Estimates for ideal, clean interfaces

We ran ML-estimated r2SCAN+rVV10 on R-3m B(01-12) on R-3c AlF3(01-12) and found that its work of separation is 1.9 J/m².

When MgAl2O4 (100) (Fd-3m)/Co3O4 (100) (Fd-3m) is calculated with ML-estimated r2SCAN+rVV10, the work of separation is 5 J/m².